Crystal	Symmetry	Method	Transverse elastic wave velocity vt [km/s]
La8AgAl2	P63/mmc	ML-DFT (r2SCAN)	1.5
tetragonal CaMgAu₂Zn	I-4m2	ML-DFT (r2SCAN)	1.4
PdAs2Ga6	Immm	ML-DFT (r2SCAN)	2.1
orthorhombic PuGaSnRh₄	Imma	ML-DFT (r2SCAN)	2.2
Sr2Ti3AuSn4	P-4m2	ML-DFT (r2SCAN)	2.2
tetragonal La₂Pd₄ZnFe₃	P-4m2	ML-DFT (r2SCAN)	1.6
monoclinic Ta₆MnMo₄Ir₂Pt₂	C2	ML-DFT (r2SCAN)	2.7
tetragonal Hf₅Al₆Ga₆Ag	P-4m2	ML-DFT (r2SCAN)	3.0
tetragonal Y₃AgZn₂	P4/mmm	ML-DFT (r2SCAN)	2.4
monoclinic Y₈CoAu₂	C2/m	ML-DFT (r2SCAN)	2.0
orthorhombic Y₂Zn₂Al	Cmmm	ML-DFT (r2SCAN)	2.7
hexagonal MnVSe₄	P-6m2	ML-r2SCAN+rVV10	2.0
monoclinic Sr₆N₃Cl₂F	P2₁	ML-DFT (r2SCAN)	2.6
monoclinic Ba₄Ca₂Au	C2/m	ML-DFT (r2SCAN)	1.3
cubic FRhSb	P2₁3	ML-DFT (r2SCAN)	2.1
Rb2Hf4O9	P-3	ML-DFT (r2SCAN)	2.5
tetragonal CuZrV₂In₂	I-42d	ML-DFT (r2SCAN)	2.6
orthorhombic AlMgScSe₄	Imma	ML-r2SCAN+rVV10	2.7
CaY6Zn3Pt3Rh	P4/mmm	ML-DFT (r2SCAN)	2.0
trigonal Ba₃CaP₂N₆	P-3m1	ML-DFT (r2SCAN)	2.8
orthorhombic LaMnZn	Pnma	ML-DFT (r2SCAN)	2.1
rhombohedral AsP₄O₁₂	R-3	ML-DFT (r2SCAN)	3.3
CaCu25Ni3Pt7	Pmmm	ML-DFT (r2SCAN)	2.3
tetragonal Ca₂SnGa	P4/mmm	ML-DFT (r2SCAN)	2.5